Estimated by a model fitted to DFT

formula  functional  remark  work of separation [J/m²]
Im-3m Cr(100) on C2/m BaBiO3(111)  ML-predicted r2SCAN+rVV10  this method failed a lab check: work of separation  2.95